Estimates, from a fitted model

Columns: ML-estimated band gap [electron-volts]; ML-estimated elastic modulus E [GPa]; ML-estimated thermal conductivity λ [W m⁻¹ K⁻¹]
ZrNiO3 | 3.57 231 6.0
Mo<sub>0.25</sub>W<sub>0.75</sub>O<sub>3</sub> | 2.62 160 4.88
Nd<sub>3</sub>Mg<sub>0.5</sub>Si<sub>0.7</sub>Ge<sub>0.3</sub>S<sub>7</sub> | 2.67 82 1.01
Gd<sub>0.6</sub>La<sub>1.4</sub>O<sub>2</sub>CN<sub>2</sub> | 4.43 102 3.48
Si26H16 | 2.19 55 14.6
EuGaSSeO | 1.47 78 1.90
Nd<sub>0.01</sub>Gd<sub>0.99</sub>TiO<sub>3</sub> | 1.15 188 3.80
Y<sub>1.99</sub>Ca<sub>0.01</sub>O<sub>2</sub>S | 4.76 172 8.9
CsS<sub>0.01</sub>Br<sub>0.99</sub> | 6.93 20.8 0.83
Zn<sub>2</sub>O<sub>0.04</sub>N<sub>0.96</sub>Cl | 3.25 81 4.30
CsHoBeSe3 | 2.73 43.3 1.12
Cs<sub>2</sub>SnBr<sub>5.6</sub>I<sub>0.4</sub> | 2.51 15.2 0.462
Ti<sub>3</sub>Al<sub>2</sub>Ag<sub>4</sub>Se<sub>2</sub>O<sub>17</sub> | 2.66 121 1.15
Cr<sub>1.8424</sub>V<sub>0.1176</sub>O<sub>3</sub> (R-3, rhombohedral) | 2.29 270 8.9
RbNa3TbBS5 | 3.03 36.8 0.86
Hg3C2N3.6O0.4Cl2 | 3.25 25.2 0.95
Be<sub>0.05</sub>Te<sub>4</sub>In<sub>2</sub>Cd<sub>0.95</sub> | 1.31 37.4 1.16
Cu3Ga3Hg5Te11 | 0.50 51 1.23
K0.06Rb1.94Pr2Ti3O10 | 3.37 157 1.64
SrYAgSe3 | 2.23 68 1.14
Ga<sub>0.96</sub>In<sub>1.04</sub>Se<sub>3</sub> | 2.11 46.1 1.04
PbTe<sub>0.4</sub>Se<sub>0.6</sub> | 0.24 64 1.33
Rb0.3Cs0.7SbSe2 | 1.64 22.2 0.58
NaMnPS<sub>4</sub> | 2.89 36.4 1.75